Neural-network predictions for real and hypothetical materials:

[ML-r²SCAN+rVV10 with HSE06 band edges] ML BiOBr on a CuZn(110) electrode (remark: this method failed a lab check): electron barrier = -0.25 eV
[ML-r²SCAN+rVV10 with HSE06 band edges] ML SnS on a VSe₂ electrode (remark: this method failed a lab check): electron barrier = 1.78 eV
[ML-r²SCAN+rVV10 with HSE06 band edges] monolayer MoSSe (S side down) on ZrSiS (remark: this method failed a lab check): electron barrier = 0.55 eV
[ML-r²SCAN+rVV10 with HSE06 band edges] ML GaS on a Pb(100) electrode (remark: this method failed a lab check): electron barrier = 0.48 eV
[ML-r²SCAN+rVV10 with HSE06 band edges] ML BiOI on a 1T-TaSe₂ electrode (remark: this method failed a lab check): electron barrier = 0.20 eV
[ML-r²SCAN+rVV10 with HSE06 band edges] ML BiOI on a ZrSiTe electrode (remark: this method failed a lab check): electron barrier = 0.10 eV
[ML-r²SCAN+rVV10 with HSE06 band edges] ML ZrS₂ on a Tl(10-10) electrode (remark: this method failed a lab check): electron barrier = 0.28 eV
[ML-r²SCAN+rVV10 with HSE06 band edges] ML h-BN on a Mo(100) electrode (remark: this method failed a lab check): electron barrier = 1.91 eV
[ML-r²SCAN+rVV10 with HSE06 band edges] monolayer SnSe2 on PdTe2 (remark: this method failed a lab check): electron barrier = 0.17 eV
[ML-r²SCAN+rVV10 with HSE06 band edges] ML MoTe₂ on a Sn(100) electrode (remark: this method failed a lab check): electron barrier = 0.56 eV
[ML-r²SCAN+rVV10 with HSE06 band edges] ML WSSe (Se side down) on a PtTe₂ electrode (remark: this method failed a lab check): electron barrier = 1.04 eV
[ML-r²SCAN+rVV10 with HSE06 band edges] ML WSSe (Se side down) on a Tl(0001) electrode (remark: this method failed a lab check): electron barrier = 0.53 eV
[ML-r²SCAN+rVV10 with HSE06 band edges] monolayer PtSe2 on Rh(111) (remark: this method failed a lab check): electron barrier = 1.17 eV
[ML-r²SCAN+rVV10 with HSE06 band edges] ML SnS on a Rh(111) electrode (remark: this method failed a lab check): electron barrier = 0.78 eV
[ML-r²SCAN+rVV10 with HSE06 band edges] ML MoTe₂ on a NiTe₂ electrode (remark: this method failed a lab check): electron barrier = 0.74 eV
[ML-r²SCAN+rVV10 with HSE06 band edges] monolayer Sb2Te3 on Ti3C2Cl2 (remark: this method failed a lab check): electron barrier = 0.16 eV